Estimated by a model fitted to DFT

formula	theory	remark	result
AlSb (110) (F-43m) deposited on ScNiBi (110) (F-43m)	ML-r²SCAN+rVV10	-	interface separation energy 1.93 J/m^2
Fm-3m BaSe(100) on Fd-3m Si(111)	ML-r²SCAN+rVV10	-	interface separation energy 0.95 J/m^2
PtGe2 (101) (Pnnm) deposited on BaZnOS (010) (Cmcm)	ML-r²SCAN+rVV10	this method failed a lab check: work of separation	interface separation energy 0.63 J/m^2
MgB2 (10-11) (P6/mmm) deposited on CaF2 (110) (Fm-3m)	ML-r²SCAN+rVV10	this method failed a lab check: work of separation	interface separation energy 0.66 J/m^2
WC (10-10) (P-6m2) deposited on TiRe (100) (Pm-3m)	ML-r²SCAN+rVV10	-	interface separation energy 5.88 J/m^2
Ni2B (110) (I4/mcm) deposited on Ti2N (110) (P42/mnm)	ML-r²SCAN+rVV10	-	interface separation energy 4.97 J/m^2
ZrC (100) (Fm-3m) deposited on Sn (101) (I41/amd)	ML-r²SCAN+rVV10	-	interface separation energy 1.49 J/m^2
Pm-3m SrTl(111) on Cmcm Sr2Ta2O7(010)	ML-r²SCAN+rVV10	this method failed a lab check: work of separation	interface separation energy 1 J/m^2
interface between Fe (110) and X1 oxyorthosilicate-type La2SiO5 (100)	ML-r²SCAN+rVV10	this method failed a lab check: a work of adhesion's change between two substrates	work of interfacial separation per unit area 1.2 J/m^2
MgAg (100) (Pm-3m) deposited on Co2MnSi (111) (Fm-3m)	ML-r²SCAN+rVV10	-	interface separation energy 2.96 J/m^2
Pm-3m YPt3(110) on Pm-3m Pd3Sn(111)	ML-r²SCAN+rVV10	-	interface separation energy 3.3 J/m^2
SiS2 (100) (Ibam) deposited on MgCl2 (0001) (P-3m1)	ML-r²SCAN+rVV10	-	interface separation energy 0.11 J/m^2
interface between Pb (001) and anti-CdI2-type Nb2C (0001)	ML-r²SCAN+rVV10	this method has passed no lab check, and failed one on pairs that react	work of interfacial separation per unit area 2.56 J/m^2
C2/m NbSb2(10-1) on F-43m NiMnSb(111)	ML-r²SCAN+rVV10	-	interface separation energy 2.07 J/m^2
Ba2ZrO4 (001) (I4/mmm) deposited on Rb2HgO2 (001) (I4/mmm)	ML-r²SCAN+rVV10	-	interface separation energy 0.89 J/m^2
ScAl3 (100) (Pm-3m) deposited on BN (0001) (P63/mmc)	ML-r²SCAN+rVV10	this method failed a lab check: work of separation	interface separation energy 0.34 J/m^2
Ir3Ge7 (110) (Im-3m) deposited on VB (111) (Cmcm)	ML-r²SCAN+rVV10	-	interface separation energy 3.14 J/m^2
Pt2Si3 (0001) (P63/mmc) deposited on La2O2S (0001) (P-3m1)	ML-r²SCAN+rVV10	this method failed a lab check: work of separation	interface separation energy 1.95 J/m^2
interface between W (110) and C40-type VSi2 (11−21)	ML-r²SCAN+rVV10	this method has passed no lab check, and failed one on pairs that react	work of interfacial separation per unit area 4.81 J/m^2
WN (0001) (P-6m2) deposited on Ba3V2O8 (0001) (R-3m)	ML-r²SCAN+rVV10	this method failed a lab check: work of separation	interface separation energy 0.79 J/m^2
Mg (10-10) (P63/mmc) deposited on Cu3Sn (001) (Pmmn)	ML-r²SCAN+rVV10	-	interface separation energy 1.69 J/m^2
NdGa2 (10-11) (P6/mmm) deposited on CaAg (010) (Cmcm)	ML-r²SCAN+rVV10	-	interface separation energy 1.54 J/m^2
GaN (11-20) (P63mc) deposited on Ag2O3 (010) (Fdd2)	ML-r²SCAN+rVV10	-	interface separation energy 2.71 J/m^2
Cr2AlC (0001) (P63/mmc) deposited on RbHoSe2 (10-14) (R-3m)	ML-r²SCAN+rVV10	this method failed a lab check: work of separation	interface separation energy 1.59 J/m^2